# Learned estimates of DFT results for materials that may not exist (not simulated directly)

amorphous SiO2–HfO2 dielectric stack incorporating a layer of Yb–Pb–O with cation fractions of 75% Yb and 25% Pb | ML-r²SCAN (remark: a learned potential made the glass; this method failed a lab check; the HfO2 is largely crystalline) | threshold voltage shift -0.446 V
NbSe2–1L GeS interface | ML-r2SCAN+rVV10 with HSE06 band edges (remark: this method failed a lab check) | electron barrier height 2.14 eV
tetragonal MnSrN2 [I4/mmm] | ML-r²SCAN | E_form -0.70 eV per atom
(Y2O3)0.367(SiO2)0.438(Sc2O3)0.195 glass | ML-HSE (remark: a learned potential made the glass) | estimated Eg including tail states 5.44 eV
TlAsBr2Cl4 [C2/m] | ML-r2SCAN+rVV10 | me* 0.73 m_0
monoclinic Al2Cs2Te3S [C2] | ML-r2SCAN+rVV10 | effective mass of holes 1.27 m_0
IrY gate electrode on a-ZrO2, with 4.5 O/nm² at the interface | ML-r²SCAN (remark: a learned potential made the glass) | rigid work of separation 3.96 J/m^2
monolayer SnS on NiSi2(110) | ML-r2SCAN+rVV10 with HSE06 band edges (remark: this method failed a lab check) | electron barrier height 1.14 eV
β-Al0.25In0.5Ga1.25O3–β-(Al0.625Ga0.375)2O3 heterointerface, (010) orientation, at the in-plane lattice constant of β-AlIn0.25Ga0.75O3 | an ML model of a dielectric-dependent hybrid with spin–orbit coupling (remark: this method failed a lab check) | VBM of β-Al0.25In0.5Ga1.25O3 relative to β-Al1.25Ga0.75O3 0.24 eV
rhombohedral TiBiMo3As3Ru2 [R-3m] | ML-r2SCAN+rVV10 | estimated VBM–CBM gap 0.00 eV
YIn on Si(111) | ML-r²SCAN | interfacial energy γ 0.07 J/m^2
cubic V(110) on top of hexagonal BN(0001) | ML-r2SCAN+rVV10 with HSE06 band edges (remark: this method failed a lab check) | electron barrier height 2.12 eV
BL CuCN2H3 | ML-r2SCAN+rVV10 (remark: this method failed a lab check) | interfacial work of separation 0.352 J/m^2
triclinic BiGd3O6 [P-1] | ML-r2SCAN and HSE06 | ε(0) 19.2
tetragonal AuSc2YN [P4/mmm] | ML-r²SCAN | estimated VBM–CBM gap 0.00 eV
orthorhombic AgLi3S2 [Ibam] | ML-HSE | electronic contribution to the dielectric constant 4.42